These calculated values have been blurred a little, so none is exact

approximate hybrid DFT (HSE06) predicts that a defect pair of a vanadium-for-Si substitution and a Sc-for-Si substitution in 4H-silicon carbide has an E_b (energy cost of separating the pair) for Sc(Si) (q = -1) + vanadium(Si) (q = -1) -> (Sc(Si)-vanadium(Si)) (q = -2) of -0.41 eV.
approximate HSE06 predicts that Sn in place of one In atom next to Zn on the In site in bixbyite In2O3 has a binding energy when E_F lies at mid-gap of 0.18 eV.
approximate HSE06 predicts that a complex of Si at a site normally held by Hf and a single La atom replacing Hf at nearest-neighbour separation in monoclinic HfO2 (remark: the host may rearrange around La_Hf–Si_Hf(+2); the host may rearrange around La_Hf(+1)) has a reaction energy gain for La_Hf(+1) + Si_Hf(+1) → La_Hf–Si_Hf(+2) of 0.68 eV.
approximate HSE06 gives Be on the Ga site paired with Cd replacing a Ga atom in wurtzite GaN (remark: the host may rearrange around Be_Ga–Cd_Ga(+1)) a transition level for +1/-1 relative to the VBM of 0.2 eV.